Neural-network predictions for real and hypothetical materials (not first-principles results):

When a Ru₂B₃/diamond(110) Schottky contact is calculated with ML-r2SCAN with HSE06 band edges (remark: this method failed a lab check), the n-type Schottky barrier is 4.52 eV.
We ran ML-r2SCAN with HSE06 band edges on a hafnium disilicide/zinc oxide (0001̄) Schottky contact (remark: this method failed a lab check) and found that its n-type Schottky barrier is 0.19 eV.
We ran ML-r2SCAN with HSE06 band edges on a tungsten diboride/indium phosphide (100) Schottky contact (remark: this method failed a lab check) and found that its n-type Schottky barrier is 0.27 eV.
We ran ML-r2SCAN with HSE06 band edges on YGa2 on Si(111), with segregated Se (remark: this method failed a lab check) and found that its n-type Schottky barrier is 0.36 eV.
We ran ML-r2SCAN with HSE06 band edges on a RuZn₃/germanium(110) Schottky contact (remark: this method failed a lab check) and found that its n-type Schottky barrier is 0.57 eV.
We ran ML-r2SCAN with HSE06 band edges on Yb3Ge5 on β-Ga2O3(100) (remark: this method failed a lab check) and found that its n-type Schottky barrier is 0.15 eV.
When IrGa on Ge(001) is calculated with ML-r2SCAN with HSE06 band edges (remark: this method failed a lab check), the n-type Schottky barrier is 0.61 eV.
We ran ML-r2SCAN with HSE06 band edges on a copper dialuminide/6H-SiC(0001̄) Schottky contact (remark: this method failed a lab check) and found that its n-type Schottky barrier is 2.12 eV.
When AuSn on InGaAs2(001) is calculated with ML-r2SCAN with HSE06 band edges (remark: this method failed a lab check), the n-type Schottky barrier is 0.01 eV.
We ran ML-r2SCAN with HSE06 band edges on a NbPd₃/β-Ga₂O₃(001) Schottky contact (remark: this method failed a lab check) and found that its n-type Schottky barrier is 0.38 eV.
When a platinum monogermanide/InGaP₂(001) Schottky contact is calculated with ML-r2SCAN with HSE06 band edges (remark: this method failed a lab check), the n-type Schottky barrier is 0.97 eV.
When a niobium monoxide/zinc oxide (101̄0) Schottky contact is calculated with ML-r2SCAN with HSE06 band edges (remark: this method failed a lab check), the n-type Schottky barrier is -0.04 eV.